Surrogate-model predictions

With estimated HSE06, we obtain for Re substituting for Ga paired with In at a site normally held by Ga at nearest-neighbour distance in α-GaN a neutral complex dissociation energy of 0.09 eV.
Calculations on the nearest-neighbour configuration of N at an interstitial site and O on the C sublattice in 3C-SiC (space group F-43m) with ML-predicted HSE06 yield a binding energy (positive if they attract) (O_C(+2) + N_i(-1) → O_C–N_i(+1)) of 2.8 eV.
Calculations on the first-neighbour pair formed by Se occupying one O site and a single I atom replacing O in polar orthorhombic HfO2 with ML-estimated HSE06 yield a fixed-charge binding energy (q = +5) of 0.22 eV.
With surrogate HSE06, we obtain for the Sn-on-Ga substitution as a nearest neighbour of P on the As sublattice in zinc-blende GaAs an association energy for P_As(0) + Sn_Ga(+1) → P_As–Sn_Ga(+1) of 0.01 eV.
Calculations on one C atom in place of a host Sr atom and a single Sc atom replacing Ti side by side in tetragonal SrTiO3 (space group I4/mcm) with ML-estimated HSE06 yield a binding energy of the -1 complex of 0.22 eV.
Calculations on B at a Zn site next to a Zn vacancy in wurtzite ZnO with ML-HSE06 yield a binding energy (positive if they attract) (Fermi level at the conduction band's bottom) of 1.38 eV.
Calculations on Ge on Hf's site next to interstitial Cu in HfZrO4 (space group Pc) (an ordered alloy) with ML-estimated HSE06 yield a binding energy (Fermi level at the conduction band's bottom) of -0.45 eV.
Calculations on the Sr_Zr-O_i complex in baddeleyite (ZrO2) with ML-HSE06 yield a binding energy for Sr_Zr(0) + O_i(0) → Sr_Zr–O_i(0) of 1.5 eV.
Calculations on the K_i defect with Y on the B sublattice as its nearest neighbour in hexagonal BN with surrogate HSE06 yield a neutral-state association energy of 1.91 eV.
With ML-estimated HSE06, we obtain for Sn substituting for Al beside substitutional La on the Al sublattice in α-Al2O3 a binding energy of the complex formed via La_Al(0) + Sn_Al(+1) → La_Al–Sn_Al(+1) of 0.23 eV.
With estimated HSE06, we obtain for an O atom at an interstitial site beside interstitial Ni in quartz-type GeO2 a binding energy (positive if they attract) (Ni_i(0) + O_i(-2) → Ni_i–O_i(-2)) of 0.74 eV.
With ML-HSE06, we obtain for the Li_Si-Pd_Si complex in diamond cubic Si (space group Fd-3m) a binding energy (positive if they attract) (Li_Si(0) + Pd_Si(0) → Li_Si–Pd_Si(0)) of 2.23 eV.
Calculations on Si occupying one Zn site paired with a single Fe interstitial at nearest-neighbour distance in ZnTe (space group F-43m) with ML-HSE06 yield a binding energy of the pair in charge state 0 of 0.53 eV.
Calculations on a nearest-neighbor pair of a Li_i interstitial and an extra, interstitial Fe atom in tungstenite (WS2) (space group P63/mmc) with surrogate HSE06 yield a complex binding energy with E_F at the conduction band's bottom of 0.12 eV.
With ML-estimated HSE06, we obtain for Be on the Si sublattice paired with the Sn_Si substitutional defect at nearest-neighbour distance in beta-Si3N4 a pair binding energy at total charge -2 of 0.13 eV.
Calculations on Li on the Si site next to a Be_i interstitial in α-quartz SiO2 with surrogate HSE06 yield a pair binding energy at total charge +2 of 2.4 eV.